Learned estimates of DFT results for possibly hypothetical materials

When Pd4Pt3Au2 (space group C2/m) is calculated with ML-r2SCAN, the ΔEf is 0.0 eV atom⁻¹.
When P on Se's site in CsAg5Se3 (space group P42/mnm) is calculated with ML-HSE06 (remark: further charges may be stable), the acceptor level (0/−) above Ev is 0.2 eV.